Within ML-r2SCAN, quasi-harmonic to first order, orthorhombic YNi₂Al₅ (space group No. 71) is found to have a mean linear thermal expansion at 300 K by r2SCAN of 10.8 10⁻⁶/K.
Within ML-r2SCAN meta-GGA, rhombohedral Sr₃ZnHfO₆ (space group No. 167) is found to have a mean linear thermal expansion at 300 K of 12.9 ppm/K.
orthorhombic NiZr₂O₅ (space group No. 63) was studied in ML-r2SCAN, quasi-harmonic to first order, where its mean linear thermal expansion at 300 K by r2SCAN equals 5.0 10⁻⁶/K.
Within ML-r2SCAN, quasi-harmonic to first order, TiIr3S8 (space group R3m) is found to have a mean linear thermal expansion at 300 K by r2SCAN of 8.1 10⁻⁶/K.
Ag3Sb (space group Pm-3m) was studied in ML-r2SCAN, quasi-harmonic to first order, where its mean linear thermal expansion at 300 K by r2SCAN equals 26.2 10⁻⁶/K.
tetragonal Si₂ON₂ (space group No. 113) was studied in ML-r2SCAN meta-GGA, where its mean linear thermal expansion at 300 K equals 1.4 ppm/K.
Within ML-r2SCAN, quasi-harmonic to first order, Be10O7N2 (space group Fddd) is found to have a mean linear thermal expansion at 300 K by r2SCAN of 5.4 10⁻⁶/K.
tetragonal La₂Cr₄As₃N (space group No. 129) was studied in ML-r2SCAN, quasi-harmonic to first order, where its mean linear thermal expansion at 300 K by r2SCAN equals 12.1 10⁻⁶/K.